Crystal & Theory & Segregation free energy at grain boundaries (ΔF_seg) [eV] \\
\hline
aluminum in tungsten at 700 K & ML-r2SCAN & -0.55 \\